Within ML-r2SCAN+rVV10 with HSE06 band edges, Fm-3m Cu(100) on I4/mmm Tb2O2Te(102) (remark: this method failed a lab check; 4f levels left out) is found to have an electron injection barrier of 0.67 eV.
Within ML-r2SCAN+rVV10 with HSE06 band edges, P63/mmc Sc2O2S(0001) on Pa-3 MgTe2(110) is found to have a valence band lineup (Sc2O2S measured from MgTe2) of -1.26 eV.
amorphous antimony-tellurium-selenium-sulfur (15 at.% Sb, 25 at.% Te, 28 at.% Se and 32 at.% S) was studied in ML-r2SCAN+D3 (remark: a learned potential made the glass), where its predicted bandgap without tail states equals 1.08 eV.
Within ML-DFT-r2SCAN, amorphous titanium-yttrium alloy (87 at.% Ti and 13 at.% Y) (remark: a learned potential made the glass) is found to have a formation energy per atom (E_form) of 0.17 eV per atom.
the Sr3Ge2B6O16 (0 1 0) surface (P-1, #2) (from the bulk band edges) was studied in ML-DFT-r2SCAN, where its ionization energy equals 6.30 eV.
Within ML-DFT-HSE06, TiPdSn (Pnma, #62) is found to have a predicted electronic band gap of 0.00 eV.
Within ML-r2SCAN+U, NaEuTiO4 (P-1, #2) is found to have an E_f of -3.02 eV per atom.
Within ML-DFT-r2SCAN, crystalline NbN on amorphous SiO2 (remark: a learned potential made the glass) is found to have a work of separation W_sep without relaxation of 1.10 J m⁻².
Ta4Nb4Ru (I4/mmm, #139) was studied in ML-DFT-r2SCAN, where its B0 equals 204 GPa.
Within an ML model of a learned potential, amorphous silicon-antimony-selenium (8 at.% Si, 21 at.% Sb and 71 at.% Se) is found to have a mass density ρm of 4.56 g/cm3.
Within ML-r2SCAN with hybrid band edges, amorphous Zn0.3Sn0.7O deposited on MoTe2 monolayer (remark: a learned potential made the glass; this method failed a lab check) is found to have a conduction band lineup (Sn0.7Zn0.3O1 measured from MoTe2) of -0.32 eV.
Within ML-DFT-r2SCAN, magnesium metavanadate (MgV2O6) (Pbca, #61) is found to have an ε(0) of 13.6.
Within ML-r2SCAN+rVV10, Fm-3m Ag(111) on Fd-3m YRh2(111) (remark: this method failed a lab check) is found to have an interfacial work of separation of 2.59 J m⁻².
Within ML-DD-RSH-CAM, the point defect P_S in MgGa2Se2S2 (R-3m, #166) (remark: further charges may be stable) is found to have an ε(1−/0) − Ev of 1.38 eV.
Sb2IrRu2S4O23 (P21/m) was studied in ML-DFT-r2SCAN, where its G-modulus equals 34.7 GPa.
Within ML-DFT-r2SCAN, SrZnF4 (P21/c, #14) is found to have a mh of 6.1 mₑ.
Within ML-r2SCAN+U, BiV2O5 (P21/c, #14) is found to have a predicted electronic band gap of 0.88 eV.
amorphous tantalum-cobalt-niobium-titanium alloy (41 at.% Ta, 33 at.% Co, 17 at.% Nb and 9 at.% Ti) was studied in ML-DFT-r2SCAN (remark: a learned potential made the glass), where its material density equals 12.18 g/cm3.
Within ML-r2SCAN+rVV10, Mg4ON (P2/m, #10) is found to have a G-modulus of 43.3 GPa.
The (010) surface of Zr2PdAl3 (Cm) was studied in ML-DFT-r2SCAN, where its specific surface energy equals 1.94 J m⁻².
Paired Mg-on-Ac and Ac-on-Mg antisites in Al2AcMgO (P4/mmm, #123) (charge: 0) was studied in ML-DFT-r2SCAN, where its formation energy of a close antisite pair equals 2.13 eV.
a-Zr17.2Al13.2Y6.2O63.4 was studied in ML-r2SCAN with HSE06's shift (remark: a learned potential made the glass; this method failed a lab check), where its predicted optical gap E_opt from Tauc extrapolation equals 5.36 eV.
the interface between ErBi and AlP(001) was studied in ML-r2SCAN with HSE06 band edges (remark: this method failed a lab check; 4f levels left out), where its electron injection barrier equals 0.49 eV.
Ni3Co2Sb (P-3m1, #164) was studied in ML-DFT-r2SCAN, where its E_f equals 0.04 eV per atom.
ZnCu3Sn4Sb6P2 (Cc, #9) was studied in ML-HSE06+D3, where its predicted electronic band gap equals 0.00 eV.
Within ML-r2SCAN+rVV10, C12H10Cl2CdN2O4 (P-1, #2) is found to have an average electron effective mass of 6.9 mₑ.
ThFe2As2 (I4/mmm, #139) was studied in ML-DFT-r2SCAN, where its G-modulus equals 45.1 GPa.
Fr2Mn3BiF12 (Pnma) was studied in ML-r2SCAN+U, where its average electron effective mass equals 3.3 mₑ.
hexagonal Li3P(0001) grown on rhombohedral NaLuS2(0001), fit 3 was studied in ML-r2SCAN+rVV10 (remark: this method failed a lab check), where its interfacial work of separation equals 0.90 J m⁻².
K6Na4Sc15Te30 (I41/a, #88) was studied in ML-DFT-r2SCAN, where its ρ(300 K) equals 99 uOhm cm.
Within ML-DFT-HSE06, K3Tl3NiF8 (R-3m, #166) is found to have a predicted electronic band gap of 4.47 eV.
The (02-27) surface of Al6Fe8Cu3Ru4 (R32) was studied in ML-DFT-r2SCAN, where its WF equals 4.54 eV.